Surrogate-model predictions

We ran ML-predicted r2SCAN+rVV10 on V(110) bonded to Si-terminated CoSi(111) (remark: this method has passed no lab check, and failed one on pairs that react) and found that its work of separation is 4.88 J/m².
We ran ML-predicted r2SCAN+rVV10 on monoclinic Ga$_4$GeO$_8$(001) on tetragonal AgInSe$_2$(110) and found that its work of separation is 0.75 J/m².
When β′-TaRu(101) on orthorhombic BaSi$_2$O$_5$(100) is calculated with ML-predicted r2SCAN+rVV10 (remark: this method failed a lab check: work of separation), the work of separation is 1.08 J/m².
We ran ML-predicted r2SCAN+rVV10 on cubic ZnSe(110) on monoclinic XeF$_4$(10$\bar{2}$) and found that its work of separation is 0.65 J/m².
When rutile IrO$_2$(110) on orthorhombic YGe$_3$(010) is calculated with ML-predicted r2SCAN+rVV10, the work of separation is 3.79 J/m².
When Fm-3m Au(111) on F-43m AlAs(111)A is calculated with ML-predicted r2SCAN+rVV10 (remark: this method failed a lab check: work of separation), the work of separation is 1.87 J/m².
We ran ML-predicted r2SCAN+rVV10 on Fm-3m SrF2(110) on R-3m KErS2(10-14) and found that its work of separation is 0.75 J/m².
When P6222 NbGe2(10-11) on P63/mmc Nb2AlC(0001) is calculated with ML-predicted r2SCAN+rVV10, the work of separation is 4.18 J/m².
We ran ML-predicted r2SCAN+rVV10 on monoclinic Nb$_6$C$_5$(110) on orthorhombic Zr$_3$AlN(010) and found that its work of separation is 3.93 J/m².
When P42/mnm MoO2(101) on P63/mmc Zr(10-10) is calculated with ML-predicted r2SCAN+rVV10, the work of separation is 4.35 J/m².
When Cd(0001) on B-ended YB2(0001) (aluminium diboride structure) is calculated with ML-predicted r2SCAN+rVV10 (remark: this method has passed no lab check, and failed one on pairs that react), the work of separation is 2.15 J/m².
We ran ML-predicted r2SCAN+rVV10 on fcc Co(110) on tetragonal CuGaS$_2$(110) (remark: this method failed a lab check: work of separation) and found that its work of separation is 2.09 J/m².
We ran ML-predicted r2SCAN+rVV10 on rhombohedral CuRhO$_2$(10$\bar{1}$4) on orthorhombic Ag$_2$O$_3$(110) and found that its work of separation is 2.15 J/m².
We ran ML-predicted r2SCAN+rVV10 on P63/mmc Ru(0001) on P21/m Zn3Mo2O9(001) (remark: this method failed a lab check: work of separation) and found that its work of separation is 1.6 J/m².
When D03 Fe$_3$Si(100) on cubic ScPt$_3$(111) is calculated with ML-predicted r2SCAN+rVV10, the work of separation is 3.91 J/m².
When hexagonal WC(10$\bar{1}$1) on orthorhombic Co$_2$Si(100) is calculated with ML-predicted r2SCAN+rVV10, the work of separation is 5.57 J/m².